Values estimated by a neural network for real and hypothetical materials (not calculations)

1. Sn3Ir4MgLa2 [P-4m2]: ML-r2SCAN bulk modulus 128 GPa
2. ZnCaSrSbP [Cmc2_1]: ML-r2SCAN bulk modulus 45.0 GPa
3. ThAl2CaO6 [P2_1/m]: ML-r2SCAN bulk modulus 205 GPa
4. NiTi3O [Cmcm]: ML-r2SCAN+rVV10 bulk modulus 190 GPa